Estimated by a model fitted to DFT

Task: estimate the ML-predicted DFT-HSE06 result for the F_{O}-Cl_{i} associate in α-aluminum oxide.
Answer: binding energy of the complex for F_{O}^+1 + Cl_{i}^+2 -> (F_{O}-Cl_{i})^+3 (energy cost of separating the pair) -0.37 eV

Task: estimate the ML-predicted DFT-HSE06 result for the Be_{Hf}-Sn_{Hf} associate in monoclinic hafnia.
Answer: binding energy of the complex for Fermi level at the host's own trapped hole's level (energy cost of separating the pair) 0.33 eV

Task: estimate the ML-DFT-HSE06 result for the Pd_{Si}-N_{i} associate in c-silicon.
Answer: binding energy of the complex for Fermi level at the conduction band minimum (energy cost of separating the pair) 1.22 eV

Q: What does ML-DFT-HSE06 give for the In_{Ga}-N_{i} associate in β-gallium(III) oxide?
A: The binding energy of the complex for In_{Ga}^0 + N_{i}^+2 -> (In_{Ga}-N_{i})^+2 (energy cost of separating the pair) is -0.34 eV.